# Learned estimates of DFT results for known or invented materials (not first-principles results)

PtAu2CrO6 (space group Cccm) by ML-r2SCAN+U → transport spin polarisation 42 %
MgHgO$_2$ (space group Pna2$_1$) by ML-r2SCAN → Fröhlich α (electrons) 1.43
YAg$_3$Pd$_{11}$Pt$_4$ (space group R3m) by ML-r2SCAN → lightness in the CIE L*a*b* color space 82.9
NaBi$_5$S$_8$ (space group F-43m) by ML-r2SCAN+rVV10 and r2SCAN → largest shear piezoelectric strain coefficient 11.3 pC/N